Values estimated by a neural network (not first-principles results)

According to ML-r2SCAN, amorphous In48Si30Ga13W9 oxide (remark: a learned potential made the glass) has a DC dielectric constant of 10.9.